# Values estimated by a neural network for materials that may not exist

When Hg2K7CsAs2P2 in P222_1, #17 is calculated with ML-r²SCAN+rVV10, the D_calc is 3.55 g/cm3.
We ran ML-r2SCAN meta-GGA on Pb5Zr4P in Pmmn, #59 and found that its D_calc is 9.7 g/cm3.
When PtAu2Sn4 in R-3m is calculated with ML-r2SCAN meta-GGA, the D_calc is 11.1 g/cm3.
When Sc2Zn3LiS6 in P3m1, #156 is calculated with ML-r²SCAN+rVV10, the D_calc is 3.55 g/cm3.